Calculated results with some random noise added

approximate HSE06 run on wurtzite GaN, first-neighbour pair formed by Si at a site normally held by Ga and an interstitial F atom (remark: Si_Ga–F_i(+2) can rearrange into a lower defect; F_i can rearrange into a lower defect) finished: binding energy evaluated at the valence band's top = -0.89 eV
approximate HSE06 run on quartz (SiO2) (P3221), Ga replacing a Si atom next to a Ga_Si substitution finished: ε(-1/-2) − E_V = 3.05 eV
approximate HSE06 run on bixbyite In2O3, C at an O site next to N in place of one O atom (remark: C_O–N_O(+5) may not be converged) finished: +5/+3 level relative to the VBM = 1.27 eV
approximate HSE06 run on wurtzite AlN (P63mc), one Be atom in place of a host Al atom as a nearest neighbour of Li substituting for Al finished: energy of the -1/-2 transition above the valence band top = 1.82 eV